Surrogate-model predictions

ML-HSE06 predicts that P in place of one As atom paired with a Zr_In substitution in In0.5Ga0.5As, with In and Ga in alternate (001) planes (the real alloy is mostly random) has a neutral binding energy of 0 eV.
surrogate HSE06 predicts that the H_i-Na_i pair in bulk hexagonal BN has a binding energy of the neutral pair of 4.55 eV.
ML-HSE06 gives the F_O-Mo_Ga complex in beta-Ga2O3 a neutral binding energy of 0.07 eV.
ML-predicted HSE06 predicts that interstitial Cu next to interstitial Li in quartz (SiO2) (space group P3221) has a binding energy, neutral complex from neutral partners of 4.14 eV.
ML-estimated HSE06 predicts that a complex of Ag replacing a Zn atom and Zr at a Zn site in wurtzite ZnO has a binding energy (positive if they attract) (Ag_Zn(0) + Zr_Zn(+2) → Ag_Zn–Zr_Zn(+2)) of 0.25 eV.
ML-HSE06 gives a Cd atom occupying a Zr site next to Ga substituting for Zr in ZrSiO4 (space group I41/amd) a pair binding energy at total charge -3 of -0.46 eV.
ML-estimated HSE06 predicts that Ca on Si's site next to Ti on Si's site in β-Si3N4 (space group P63/m) has a binding energy associated with Ca_Si(0) + Ti_Si(0) → Ca_Si–Ti_Si(0) of 0.59 eV.
ML-estimated HSE06 gives Ta in place of one Hf atom next to a Co interstitial in monoclinic HfO2 a pair binding energy at total charge -2 of 0.32 eV.
ML-estimated HSE06 predicts that a tin atom occupying a boron site next to an extra, interstitial copper atom in zinc-blende BAs has a binding energy, neutral complex from neutral partners of 0.88 eV.
estimated HSE06 gives substitutional iron on the aluminum sublattice next to an extra, interstitial oxygen atom in sapphire (Al2O3) a complex binding energy, Fe_Al(-1) + O_i(0) → Fe_Al–O_i(-1) of 0.83 eV.
estimated HSE06 predicts that Y occupying one Sc site next to interstitial H in cubic Sc2O3 (space group Ia-3) has an energy gain upon Y_Sc(0) + H_i(-1) → Y_Sc–H_i(-1) of 0.2 eV.
ML-estimated HSE06 predicts that Sb on Al's site next to Zr on Al's site in zinc-blende AlAs has a binding energy (positive if they attract) (Fermi level at mid-gap) of -0.06 eV.
surrogate HSE06 predicts that the V_Zr defect in the first coordination shell of a vacancy on the Zr sublattice in monoclinic ZrO2 has an association energy for v_Zr(0) + v_Zr(0) → v_Zr–v_Zr(0) of 1.06 eV.
estimated HSE06 gives P on Ge's site next to Zn on Ge's site in α-quartz GeO2 a binding energy evaluated at mid-gap of 1.82 eV.
estimated HSE06 gives C on S's site next to Si on W's site in bulk 2H-WS2 an equilibrium binding energy at the valence band's top of 0.51 eV.
ML-estimated HSE06 gives the W_Si-V_O pair in HfSiO4 (space group I41/amd) a neutral-state association energy of 1.58 eV.
estimated HSE06 predicts that S substituting for Ge beside O replacing a Ge atom in alpha-Ge has a complex binding energy, O_Ge(+1) + S_Ge(+1) → O_Ge–S_Ge(+2) of 2.27 eV.
surrogate HSE06 predicts that the first-neighbour pair formed by one F atom in place of a host O atom and Sc substituting for Y in C-type Y2O3 has a fixed-charge binding energy for F_O(-1) + Sc_Y(-1) → F_O–Sc_Y(-2) of -0.07 eV.
estimated HSE06 gives O substituting for S and an interstitial F atom on neighbouring sites in zinc-blende ZnS (space group F-43m) an equilibrium binding energy at the valence band's top of 0.71 eV.
surrogate HSE06 predicts that the As_O-Zr_Mg complex in MgO (space group Fm-3m) has a binding energy (positive if they attract) (As_O(-1) + Zr_Mg(+1) → As_O–Zr_Mg(0)) of 1.11 eV.
surrogate HSE06 predicts that Cl on C's site next to Ga on C's site in 4H-SiC has a binding energy (positive if they attract) (Cl_C(0) + Ga_C(-1) → Cl_C–Ga_C(-1)) of 0.43 eV.
ML-predicted HSE06 gives a nearest-neighbor pair of a cobalt atom at an interstitial site and substitutional silver on the silicon sublattice in silicon a binding energy for E_F pinned at the conduction band's bottom of 1.37 eV.
estimated HSE06 predicts that a single Sb atom replacing Ga paired with one Sc atom in place of a host Ga atom at nearest-neighbour distance in InGaZnO4 (space group P2/m) (an ordered alloy) has a binding energy for all-neutral constituents of 0.07 eV.
estimated HSE06 predicts that the nearest-neighbour configuration of one Ti atom in place of a host In atom and substitutional Mo on the In site in bixbyite In2O3 (space group Ia-3) has a binding energy (positive if they attract) (Mo_In(+2) + Ti_In(+1) → Mo_In–Ti_In(+3)) of -0.54 eV.